# Estimates from a network trained on simulations for real and hypothetical materials (not first-principles results)

1. SrV2CdP2O12 (Pnma, #62): ML-r²SCAN Debye temperature of the mean phonon frequency 866 K
2. YCu2AlO4 (P-3m1, #164): ML-r²SCAN Debye temperature of the mean phonon frequency 651 K
3. LaGe2Pd4Pt5Rh2 (P4/mmm, #123): ML-r²SCAN Debye temperature of the mean phonon frequency 253 K
4. Mn4SiRu4Pt3O24 (Amm2, #38): ML-r2SCAN+U Debye temperature of the mean phonon frequency 784 K
5. Y2BC (C2/m, #12): ML-r2SCAN+rVV10 Debye temperature of the mean phonon frequency 660 K
6. SrCaCO4 (Pnma, #62): ML-r²SCAN Debye temperature of the mean phonon frequency 880 K
7. La8MnAg4Rh3O24 (R3, #146): ML-r²SCAN Debye temperature of the mean phonon frequency 541 K
8. ScNi5 (P6/mmm, #191): ML-r²SCAN Debye temperature of the mean phonon frequency 375 K
9. PdFe2(AsO4)2(OH)2 (P-1, #2): ML-r2SCAN+U Debye temperature of the mean phonon frequency 1048 K
10. Ba2FeO4 (I4/mmm, #139): ML-r²SCAN Debye temperature of the mean phonon frequency 482 K
11. Ca2AcHoFe2F12 (P-1, #2): ML-r²SCAN Debye temperature of the mean phonon frequency 454 K
12. VZrSbO6 (P42nm, #102): ML-r2SCAN+U Debye temperature of the mean phonon frequency 735 K
13. Be2VN3 (P3m1): ML-r²SCAN Debye temperature of the mean phonon frequency 1066 K
14. K2Cs2SiS4 (Fddd): ML-r²SCAN Debye temperature of the mean phonon frequency 330 K
15. AcTiAsO2 (Cmcm, #63): ML-r²SCAN Debye temperature of the mean phonon frequency 469 K
16. As2P2H8S2O11 (P21/c, #14): ML-r2SCAN+rVV10 Debye temperature of the mean phonon frequency 1538 K
17. Mg2Gd(CO3)2F3 (Pbcn, #60): ML-r²SCAN Debye temperature of the mean phonon frequency 950 K
18. CsNaSi2O5 (P21/c, #14): ML-r²SCAN Debye temperature of the mean phonon frequency 838 K
19. Fe5Si3 (Pbam, #55): ML-r²SCAN Debye temperature of the mean phonon frequency 499 K
20. LaCoAu (Pnma, #62): ML-r²SCAN Debye temperature of the mean phonon frequency 202 K
21. Li4Tl6Ge5S15 (R32): ML-r2SCAN+rVV10 Debye temperature of the mean phonon frequency 378 K
22. Ca7Ce2SiO13 (I4/m): ML-r²SCAN Debye temperature of the mean phonon frequency 618 K
23. Sc2TeRuH6 (P-3m1, #164): ML-r²SCAN Debye temperature of the mean phonon frequency 1402 K
24. Cs2GdBr5 (Pnma, #62): ML-r2SCAN+rVV10 Debye temperature of the mean phonon frequency 158 K
25. Na2AlAgPoSe2 (Cm, #8): ML-r2SCAN+rVV10 Debye temperature of the mean phonon frequency 265 K
26. Sr3Mg(OH)6Cl2 (R-3m, #166): ML-r2SCAN+U Debye temperature of the mean phonon frequency 1398 K
27. MnGe4(PS4)6 (R-3, #148): ML-r2SCAN+U Debye temperature of the mean phonon frequency 500 K
28. BeH2 (Pnma): ML-r²SCAN Debye temperature of the mean phonon frequency 1858 K
29. Eu3YIr2O9 (P63/mmc, #194): ML-r²SCAN Debye temperature of the mean phonon frequency 575 K
30. FeAl2Si (P63/mmc, #194): ML-r²SCAN Debye temperature of the mean phonon frequency 529 K
31. SrBi2O4 (I41, #80): ML-r²SCAN Debye temperature of the mean phonon frequency 471 K
32. HfCu4In8 (I4/mmm, #139): ML-r²SCAN Debye temperature of the mean phonon frequency 208 K